Estimates for ideal, clean interfaces

hexagonal Pt2Ge(10-11)/β-W(110) stack; ML-estimated r2SCAN+rVV10; separation work 4.7 J/m2
orthorhombic LaGaO3(110)/tetragonal ZnF2(101) stack; ML-estimated r2SCAN+rVV10; separation work 1.4 J/m2
cubic LaNi2(111)/monoclinic Pd5B2(201) stack; ML-estimated r2SCAN+rVV10; separation work 3.1 J/m2
cubic ScNiBi(110)/cubic NaBr(100) stack; ML-estimated r2SCAN+rVV10; separation work 0.4 J/m2
fcc Al(111)/B2 HoRh(100) stack; ML-estimated r2SCAN+rVV10; separation work 4 J/m2
orthorhombic V3B4(110)/rock-salt ThP(100) stack; ML-estimated r2SCAN+rVV10; separation work 2.4 J/m2
Pm-3m TmIn3(110) on Fm-3m CdO(100); ML-estimated r2SCAN+rVV10 (remark: this method failed a lab check: work of separation); separation work 1.7 J/m2
C49 ZrSi2(001)/tetragonal Mn2Au(001) stack; ML-estimated r2SCAN+rVV10; separation work 2.8 J/m2